Machine-learning estimates, not calculations

Calculations on I41/a CaMoO4(001) on Immm K2PtS2(001) with surrogate r²SCAN+rVV10 yield a work of separation of 0.4 J/m². Calculations on a Zr3Te(110)/Au(110) stack with surrogate r²SCAN+rVV10 yield a work of separation of 4.4 J/m². With surrogate r²SCAN+rVV10, we obtain for Ca(001) on Sr-ended SrHfO3(010) (orthorhombic perovskite structure) (remark: this method failed a lab check: a work of adhesion's change between two substrates) a work of separation of 0.6 J/m². With surrogate r²SCAN+rVV10, we obtain for P4/nmm SrHBr(001) on P21/c Ba2TiO4(10-1) a work of separation of 0.6 J/m². With surrogate r²SCAN+rVV10, we obtain for Pm-3n V3Sn(100) on Cmcm BaPd(010) a work of separation of 1.5 J/m². With surrogate r²SCAN+rVV10, we obtain for a RuTe2(110)/BaCeO3(001) stack a work of separation of 0.9 J/m². Calculations on Pm-3m SrMg(100) on P42/mnm MnO2(100) with surrogate r²SCAN+rVV10 (remark: this method failed a lab check: work of separation) yield a work of separation of 3.4 J/m². With surrogate r²SCAN+rVV10, we obtain for I4/mmm ZrH2(112) on P-3m1 La2O2Se(01-11) (remark: this method failed a lab check: work of separation) a work of separation of 1.3 J/m². Calculations on an Au(100)/InVO4(010) stack with surrogate r²SCAN+rVV10 (remark: this method failed a lab check: work of separation) yield a work of separation of 0.7 J/m². With surrogate r²SCAN+rVV10, we obtain for an Ir(110)/Pt(111) stack a work of separation of 4.7 J/m². With surrogate r²SCAN+rVV10, we obtain for a Sm2O2Te(101)/Sr2Ta2O7(010) stack a work of separation of 1.1 J/m². With surrogate r²SCAN+rVV10, we obtain for a KZnF3(110)/AlInAs2(100) [zincblende (110)] stack a work of separation of 1.5 J/m². With surrogate r²SCAN+rVV10, we obtain for a Sr2B2O5(001)/PtO2(100) stack a work of separation of 1.2 J/m². With surrogate r²SCAN+rVV10, we obtain for an InTe(100)/Ru(0001) stack a work of separation of 2.1 J/m². With surrogate r²SCAN+rVV10, we obtain for a Cu3Au(110)/hexagonal Co(10-10) stack a work of separation of 3 J/m². Calculations on a Sr2Ru3O10(100)/NiGe(011) stack with surrogate r²SCAN+rVV10 yield a work of separation of 1.8 J/m².